Rough figures, taken from calculations and perturbed at random

Hf0.5Zr0.5O2 in hafnia's polar orthorhombic form, with Hf and Zr in alternate (001) planes, V_Hf-H_i complex | approximate HSE06 (remark: the host may rearrange around v_Hf–H_i(+1); the host may rearrange around v_Hf–H_i(0)) | ε(+1/0) referenced to the valence band edge: 1.46 eV
α-Al2O3, C on O's site next to a vacancy of O | approximate HSE06 (remark: the host may rearrange around C_O–v_O(-3); a lower state of C_O–v_O(-3) may be missing) | binding energy with the Fermi level at the conduction band's bottom: 0.03 eV
zinc-blende CdTe (F-43m), Ag in place of one Cd atom paired with a Cd vacancy | approximate HSE06 (remark: Ag_Cd–v_Cd can rearrange into a lower defect) | binding energy (positive if they attract) (Fermi level at mid-gap): -0.24 eV
α-quartz SiO2 (P3221), empty O lattice site directly beside C substituting for Si | approximate HSE06 (remark: C_Si–v_O(+2) may not be converged) | association energy for C_Si(0) + v_O(+2) → C_Si–v_O(+2): 2.91 eV